Approximate values from a learned model for materials that may not exist

ML-HSE06 hybrid DFT predicts that Ba3La2Ge2S4 (R-3m) has a predicted band gap of 0.00 eV. ML-HSE06 hybrid DFT predicts that triclinic InGaAg₂Bi₄Te₁₀ (P1̄) has a predicted band gap of 0.76 eV. ML-HSE06 hybrid DFT gives Ca2AlSbRu6O14 (I4/m) a predicted band gap of 0.92 eV. ML-HSE06 hybrid DFT predicts that orthorhombic NaTlCe₂S₄ (Cmcm) has a predicted band gap of 2.19 eV. ML-HSE06 hybrid DFT gives tetragonal SrY₂Sc₂Si₂S (P4/nmm) a predicted band gap of 0.00 eV. ML-HSE06 hybrid DFT predicts that tetragonal ZrPt₅Si (P4/mmm) has a predicted band gap of 0.00 eV. ML-HSE06 hybrid DFT predicts that rhombohedral In₂ScNb₂S₆ (R32) has a predicted band gap of 0.00 eV. ML-HSE06 hybrid DFT predicts that monoclinic ScIn₄Cl₇ (C2/m) has a predicted band gap of 2.60 eV. ML-HSE06 hybrid DFT predicts that orthorhombic ordered AgI₀.₂₅Br₀.₇₅ (Pmmm) has a predicted band gap of 1.75 eV. ML-HSE06 hybrid DFT predicts that orthorhombic Be₇Cu₂₄HgO₃₂ (Pmm2) has a predicted band gap of 2.63 eV. ML-HSE06 hybrid DFT gives triclinic C₁₉H₁₇ClO₂ (P1̄) a predicted band gap of 3.67 eV. ML-HSE06+D3 predicts that SrAl2Ge2As2 (R-3m) has a predicted band gap of 0.53 eV. ML-DD-r2SCANH with spin-orbit coupling gives orthorhombic Li₂BeGeH₄NF₉ (Pna2₁) a predicted band gap of 11.26 eV. ML-DD-r2SCANH with spin-orbit coupling gives Cs5Ag5ZnAs4 (P21/m) a predicted band gap of 2.13 eV. ML-HSE06 hybrid DFT predicts that monoclinic K₅AgCl₆ (C2/m) has a predicted band gap of 5.12 eV. ML-HSE06 hybrid DFT predicts that hexagonal Sr₂(BO₃)F (P6₃/m) has a predicted band gap of 5.85 eV.